ML-r2SCAN gives melt-quenched amorphous Ti63C6N14H17 (2.205 g/cm3) (remark: a learned potential made the glass) a dielectric constant κ (static) of 16.
ML-r2SCAN gives melt-quenched amorphous 63.6TiO2·18.5HfO2·15.4ZrO2·2.6Al2O3 (remark: a learned potential made the glass) a dielectric constant κ (static) of 26.